Ba3Mg7In2 (P2/m) by ML-r2SCAN -> Poisson ratio 0.264
Ir$_{15}$Bi$_{10}$La$_4$Sr$_6$ (Cm, No. 8) by ML-r2SCAN+rVV10 -> Poisson ratio 0.323
MnCu$_4$Te$_4$ (I$\bar{4}$2m, No. 121) by ML-r2SCAN -> Poisson ratio 0.340
Ga$_2$Ru$_2$CaSr (P222, No. 16) by ML-r2SCAN -> Poisson ratio 0.303
Pt$_{12}$ZnCa$_4$ (Im$\bar{3}$m, No. 229) by ML-r2SCAN -> Poisson ratio 0.346
Al$_2$Pt$_2$Ta (C2/m, No. 12) by ML-r2SCAN -> Poisson ratio 0.330
Cu$_3$IrTi$_4$ (R$\bar{3}$m, No. 166) by ML-r2SCAN -> Poisson ratio 0.370
Al$_{15}$YEr$_4$ (R$\bar{3}$m, No. 166) by ML-r2SCAN -> Poisson ratio 0.194
Al$_2$OsLa$_2$Si$_4$ (I4/mmm, No. 139) by ML-r2SCAN -> Poisson ratio 0.262
Li$_5$Ti$_2$Si$_2$O$_{13}$P (P$\bar{1}$, No. 2) by ML-r2SCAN -> Poisson ratio 0.237
ZnTi28N35 (I4/m) by ML-r2SCAN -> Poisson ratio 0.231
NpCl$_5$ (C2/c, No. 15) by ML-r2SCAN+rVV10 -> Poisson ratio 0.265